Learned estimates of DFT results for possibly hypothetical materials (not calculations)

Q: What does ML-r2SCAN with HSE06 band edges give for ZrGa/AlGaN$_2$ (0001) (remark: this method failed a lab check)?
A: The electron barrier is 1.00 eV.

Task: estimate the ML-r²SCAN result for IrSn$_2$/AlGaAs$_2$ (001).
Answer: interface energy 1.01 J/m²

Task: estimate the ML-r2SCAN+rVV10 with HSE06 band edges result for chlorine replacing oxygen in CsAgO (I4/mmm, tetragonal) (remark: further charges may be stable).
Answer: transition level above valence band (0/-1) 2.15 eV

Task: estimate the ML-r2SCAN+rVV10 result for the (001) surface of Y2ScAs3 (I4/mmm).
Answer: surface energy 0.82 J/m2